| Formula | Symmetry | Case | Method | Remark | Result |
|---|---|---|---|---|---|
| In0.1875Al0.8125As/Al0.0625Ga0.9375As on GaAs(110) | - | - | ML-HSE06 + spin-orbit coupling | this method failed a lab check | band offset CBM(Al₀.₀₆₂₅Ga₀.₉₃₇₅As) − CBM(In₀.₁₈₇₅Al₀.₈₁₂₅As) -0.06 eV |
| SrP₂O(OH)₆·2H₂O | P1̄, no. 2 | - | ML-r²SCAN+rVV10 | - | effective mass of electrons 0.61 m_0 |
| RbAl(NH₂)₄ | P4/n, no. 85 | - | ML-r²SCAN+rVV10 | - | predicted energy gap 3.91 eV |
| Sc₂O₃-doped TiO₂ glass (10.5 mol% Sc₂O₃) | - | - | ML-r²SCAN+rVV10 | a learned potential made the glass | Young modulus 127 GPa |
| amorphous B39H55N6 at 1.806 g/cm³ | - | - | ML-DFT-r2SCAN | a learned potential made the glass | total dielectric constant (electronic + ionic) 6.06 |
| FeBeS₂ | Pmc2₁, no. 26 | - | ML-DFT-r2SCAN | - | modulus of rigidity (G) 42.0 GPa |
| AgInO₂ | R3̄m, no. 166 | interchange of one Ag atom and one In atom, charge: 0 | ML-DFT-r2SCAN | - | antisite pair formation energy (nearby sites) 3.99 eV |
| In₃Ga₁₆Ni₉ | P6₃/mcm, no. 193 | - | ML-DFT-r2SCAN | - | E_form -0.23 eV/atom |
| FeCo(110) (Pm3̄m) deposited on CuInTe₂(110) (I4̄2d), fit 2 | - | - | ML-r²SCAN+rVV10 with HSE06 band edges | this method failed a lab check | Schottky barrier Φn 0.09 eV |
| TiC(100)/monolayer Bi₂Se₃ | - | - | ML-r²SCAN+rVV10 | - | unrelaxed work of adhesion 0.43 J m⁻² |
| interface of Cd₀.₃₁₂₅Mg₀.₆₈₇₅S₀.₆₂₅Te₀.₃₇₅ with In₀.₂₅Ga₀.₇₅As₀.₇₅P₀.₂₅ on a (110) AlP₀.₃₇₅Sb₀.₆₂₅ substrate | - | - | ML-HSE06 + spin-orbit coupling | this method failed a lab check | band offset VBM(Cd₀.₃₁₂₅Mg₀.₆₈₇₅S₀.₆₂₅Te₀.₃₇₅) − VBM(In₀.₂₅Ga₀.₇₅As₀.₇₅P₀.₂₅) -0.85 eV |
| amorphous SiO2/HfO2 with an oxide layer of 50% Ge and 50% Y, at 10.9×10¹⁴ cations/cm² | - | - | ML-DFT-r2SCAN | a learned potential made the glass; this method failed a lab check; the HfO2 is largely crystalline | threshold voltage shift -0.190 V |
| Al₃₁BN₃₂ | P4̄3m, no. 215 | nitrogen-site phosphorus (P(N)) | ML-r²SCAN with HSE06 band edges | further charges may be stable | (0/-) CTL above the VBM 4.94 eV |
| FeAl₂Ge(121) slab | Immm, no. 71 | - | ML-DFT-r2SCAN | - | E_vac − EF 4.34 eV |
| interface of PbZr₀.₇₅Ti₀.₂₅O₃ with SrZrO₃ on a (001) SrTiO₃ substrate | - | - | an ML model of a dielectric-dependent hybrid + spin-orbit coupling | this method failed a lab check | band offset CBM(SrZrO₃) − CBM(PbZr₀.₇₅Ti₀.₂₅O₃) 1.41 eV |
| BiAl₇Te₁₆O₄₄ | I2₁2₁2₁, no. 24 | - | ML-DFT-r2SCAN | - | effective mass of a hole (m*h) 6.8 m_0 |